Surrogate-model predictions

## 4H-SiC (P63mc), one Be atom in an interstitial position directly beside Bi on the C sublattice
ML-predicted HSE06 results
binding energy evaluated at the conduction band's bottom: 0.67 eV